Estimated by a model fitted to DFT

{"formula": "Pm-3m TmAu(110) on R-3c AlF3(11-20)", "xc": "ML-r2SCAN+rVV10", "remark": "this method failed a lab check: work of separation", "interface separation energy [J/m^2]": 1.32}
{"formula": "cubic ScPdSb(110)/cubic CdSe(110) interface", "xc": "ML-r2SCAN+rVV10", "interface separation energy [J/m^2]": 1.58}
{"formula": "R-3m KTbS2(10-14) on Pnma LaAsTe(001)", "xc": "ML-r2SCAN+rVV10", "interface separation energy [J/m^2]": 0.86}
{"formula": "cubic Ir(111)/trigonal Pr₂O₃(0001) interface", "xc": "ML-r2SCAN+rVV10", "remark": "this method failed a lab check: work of separation", "interface separation energy [J/m^2]": 1.85}
{"formula": "Au(001) on top of Ta-terminated Ta₂AlC(0001) (211 MAX type)", "xc": "ML-r2SCAN+rVV10", "remark": "this method has passed no lab check, and failed one on pairs that react", "work of interfacial separation per unit area [J/m^2]": 4.15}
{"formula": "Fm-3m Cu(111) on Cmc21 Ag2GeS3(010)", "xc": "ML-r2SCAN+rVV10", "remark": "this method failed a lab check: work of separation", "interface separation energy [J/m^2]": 1.47}
{"formula": "Mg(0001) on top of Al₂O₃(0001) (corundum structure)", "xc": "ML-r2SCAN+rVV10", "remark": "this method failed a lab check: a work of adhesion's change between two substrates", "work of interfacial separation per unit area [J/m^2]": 1.02}
{"formula": "cubic FeCo(110)/orthorhombic RuSb₂(010) interface", "xc": "ML-r2SCAN+rVV10", "remark": "this method failed a lab check: work of separation", "interface separation energy [J/m^2]": 2.3}